Estimates from a network trained on simulations for possibly hypothetical materials

a-Ge18Te47Se35 (at.%) | ML-r2SCAN with HSE06's shift (remark: a learned potential made the glass; this method failed a lab check) | estimated Tauc gap energy ET: 0.91 eV
Mn4GeB2 [Pmmn] | ML-r2SCAN | E_f: -0.26 eV atom⁻¹
Rb2TlSbO3 [P213] | ML-r2SCAN | bulk elastic modulus: 21.2 GPa
Y6Si10Ni5Pt9 [Cmmm] | ML-r2SCAN | ωp: 3.38 eV
Lu3Ni on top of a-ZrO2, interfacial oxygen 4.5 nm⁻² | ML-r2SCAN (remark: a learned potential made the glass; this method failed a lab check) | effective workfunction Φ_eff: 3.48 eV
body-centered tetragonal In, dilute limit of Se doping | ML-r2SCAN | heat of solution ΔH_sol from the pure element: -0.08 eV
La3Ga9Bi3Sb13 [R-3m] | ML-r2SCAN+rVV10 | αV/3 at 300 K: 8.2 ppm/K
a-Si0.67Mg0.22Sc0.11O1.386N0.226 | an ML model of a learned potential | dens.: 2.66 g/cm3
ML GaTe/Ag(111) interface | ML-r2SCAN+rVV10 with HSE06 band edges (remark: this method failed a lab check) | electron injection barrier: 0.42 eV
YGaRuB2 [I-4m2] | ML-r2SCAN | elastic shear modulus: 89 GPa
TbZnAsO [P1] | ML-HSE06 (remark: 4f levels left out) | estimated Eg: 1.73 eV
MnFe2Si2O3 [Pmm2] | ML-r2SCAN (remark: without LO-TO splitting) | ω_max(Γ): 746 cm-1